| crystal | space group | system | method | remark | result |
|---|---|---|---|---|---|
| ZnCu2SiTeS3 | Cm | Te-site As | ML-HSE06 | further charges may be stable | (0/-) thermodynamic transition level above the valence band edge 0.45 eV |
| V4Gd10O25 | Pm | - | ML-r²SCAN | - | CBM effective mass 14.6 m_0 |
| CaAt2 | P-3m1 | - | ML-r²SCAN | without LO-TO splitting | top zone-centre optical mode 193 cm-1 |
| ML TiS3 in contact with Ti3C2Cl2 | - | - | ML-r2SCAN+rVV10 | - | unrelaxed work of adhesion 0.28 J/m2 |
| In0.5Ga0.5As/Cd0.25Mg0.75S on GaAs(110) | - | - | ML-HSE06 with spin–orbit coupling | this method failed a lab check | valence band offset ΔEv (positive if lower in Cd0.25Mg0.75S) 2.38 eV |
| NaRh2La6 | P-31m | - | ML-r2SCAN+rVV10 | - | modulus of elasticity in shear 8.8 GPa |
| MoCl4 | P-1 | - | ML-r2SCAN+U+rVV10 and HSE06 | - | static dielectric constant κ 5.96 |
| PdNa2Se2 | Cmc21 | - | ML-r²SCAN | - | optical dielectric constant 7.28 |
| TiN(001)/B-terminated VB2(0001) interface | - | - | ML-r2SCAN+rVV10 | this method failed a lab check | work of separation 2.42 J/m2 |
| In0.1875Al0.8125As0.75P0.25/GaP0.75As0.25 grown on InP(110) | - | - | ML-HSE06 with spin–orbit coupling | this method failed a lab check | conduction band offset ΔEc (positive if lower in In0.1875Al0.8125As0.75P0.25) -0.47 eV |
| Mo3SnMgO12 | Pna21 | - | ML-r²SCAN | - | CBM effective mass 5.3 m_0 |
| Hf7PdGe16O48 | P2 | - | ML-GW (G0W0 from r2SCAN) | - | estimated bandgap 4.05 eV |
| BaCaAs4Rh2 | P21 | - | ML-r2SCAN+rVV10 | - | ωp 2.68 eV |
| hexagonal CdSe(0001)A/rhombohedral MgTiO3(0001) heterojunction | - | - | ML-r2SCAN+rVV10 with HSE06 band edges | - | valence band offset ΔEv (positive if lower in MgTiO3) 2.30 eV |
| Pt3Th | P63/mmc | - | ML-r²SCAN | - | bulk elastic modulus 189 GPa |
| SnUK2Te4 | P2/m | (11-1) surface | ML-r2SCAN+rVV10 | - | surface energy γ 0.36 J/m2 |